Estimates, from a fitted model

# ML-estimated fundamental band gap [electron volts]; ML-estimated static relative permittivity; ML-estimated high-frequency dielectric constant; ML-estimated heat conductivity [W/(m K)]
Cs2PAgO4: 3.7, 7.9, 2.76, 0.76
SiHg4S4.5O1.5: 2.1, 15.6, 6.4, 0.64
Ba2MoO5: 3.5, 16.6, 4.00, 1.64
NaSb0.1Bi0.9Se2: 0.62, 54, 10.8, 0.65
HgNa2Se4Si: 2.3, 14.2, 5.7, 0.51
Er0.95Y0.05FeO3: 2.1, 27.4, 5.2, 4.30
Rb2HgSe2(H2O)2: 2.3, 8.9, 3.53, 0.77
Li2Ho2Pb12S3F26: 3.9, 34.3, 3.64, 0.60